Estimates from a network trained on simulations for known or invented materials (not calculations).

Compound, Functional, Remark, Result
amorphous SiYTaTiOx (Si:Y:Ta:Ti = 50:36:10:4), ML-r²SCAN, a learned potential made the glass, estimated gap with tail states 3.7 eV
Rh(001) in contact with ZnTiO3(0001), ML-r2SCAN+rVV10 with HSE06 band edges, -, electron barrier 2.1 eV